Surrogate-model predictions for materials that may not exist (not first-principles results):

When Ba2Zn2OS2F2 in I4/mmm is calculated with ML-r2SCAN, the electron effective mass m* is 0.4 m_e.
When V(NH3)3F3 in P2_1/c is calculated with ML-r2SCAN+U+rVV10, the electron effective mass m* is 29 m_e.
We ran ML-r2SCAN on K3TeF7 in Cm and found that its electron effective mass m* is 2.4 m_e.
We ran ML-r2SCAN+rVV10 on Ni3CrO4(SO4)2 in Cmcm and found that its electron effective mass m* is 10 m_e.
When Cu2Hg7P8Br6 in Cmcm is calculated with ML-r2SCAN, the electron effective mass m* is 0.4 m_e.
When K2CaH4 in I4/mmm is calculated with ML-r2SCAN, the electron effective mass m* is 0.8 m_e.
When Cs2NpO2Br4 in C2/m is calculated with ML-r2SCAN+rVV10, the electron effective mass m* is 14 m_e.
We ran ML-r2SCAN on Sr2ZnP2 in P2_1/c and found that its electron effective mass m* is 0.8 m_e.
When NiMoO4 in Imma is calculated with ML-r2SCAN+U+rVV10, the electron effective mass m* is 4 m_e.
When Cs4Na4LaMg5Sb7 in R-3m is calculated with ML-r2SCAN+rVV10, the electron effective mass m* is 0.6 m_e.
When CaCu4Mn2O8 in I4/mmm is calculated with ML-r2SCAN+U, the electron effective mass m* is 1.5 m_e.
We ran ML-r2SCAN on FrRb4Ba4Zn3F19 in P21/c and found that its electron effective mass m* is 0.5 m_e.
We ran ML-r2SCAN+rVV10 on Cs2LaY2Mn2InTe8 in P-1 and found that its electron effective mass m* is 1.8 m_e.
We ran ML-r2SCAN+U on CaMgFe3S2O15 in P2_1 and found that its electron effective mass m* is 9 m_e.
When SnTaO4 in Pnna is calculated with ML-r2SCAN, without spin-orbit coupling, over all directions, the electron effective mass m* is 1.9 m_e.
When Pb2ZrVO6 in C2/m is calculated with ML-r2SCAN+U, the electron effective mass m* is 3 m_e.